Rb2LiLuBr6 (Fm-3m, cubic) by ML-r²SCAN+rVV10 -> me* 1.1 m₀
Ca2Si (Pnma, orthorhombic), substitutional Sr impurity at the Ca site (Sr_Ca), at the defect's most favorable μ limit by ML-r²SCAN with HSE06 band edges (remark: further charges may be stable) -> defect formation energy at mid-gap 0.1 eV
NiIrSi2 (Pmc21, orthorhombic) by ML-r2SCAN -> plasma energy ħω_p 3.7 eV
V8Si8F63 (P-31m) by ML-PBEsol+U (remark: without LO-TO splitting) -> top zone-centre optical mode 917 cm⁻¹
amorphous B74Si16Ba10 oxide by ML-r²SCAN+rVV10 (remark: a learned potential made the glass) -> density 2.5 g/cm^3
Ca4Al2Sb2Se3(10-12) slab (P63/mmc, hexagonal) by ML-r²SCAN+rVV10 -> E_surf 0.8 J m-2
La5Si3Ni4Mo3 (P-4) by ML-PBEsol -> resistivity ρ at 300 K 232 μΩ cm
Cd2HfO4 (I41/a, tetragonal) by ML-r2SCAN -> predicted electronic band gap 2.2 eV
HoNi5B2 (P4/mmm) by ML-r2SCAN (remark: 4f levels left out) -> predicted electronic band gap 0.0 eV
Sr3TaBi2O10 (C2/m, monoclinic) by ML-r2SCAN -> bulk modulus K 135 GPa
Sr2CdAsN (Cmc21, orthorhombic) by ML-r²SCAN+rVV10 -> predicted electronic band gap 0.7 eV
W76Ge24 amorphous alloy by ML-r2SCAN (remark: a learned potential made the glass) -> formation energy E_f 0.4 eV atom⁻¹
Ca2InGaS4 (I-4, tetragonal), Ca vacancy (V_Ca) by ML-r²SCAN with HSE06 band edges (remark: further charges may be stable) -> (-/0) defect level above the top of the valence band 0.5 eV
Ru2Pd3In (Cmmm, orthorhombic) by ML-r2SCAN -> shear elastic modulus 74 GPa
Zr70B17P13 amorphous alloy by ML-r2SCAN (remark: a learned potential made the glass; the modulus is about 15% above a fully relaxed glass's) -> Young's modulus of elasticity 112 GPa
Ir2Si on AlSb(001) by ML-r²SCAN with HSE06 band edges (remark: this method failed a lab check) -> n-type barrier height 1.0 eV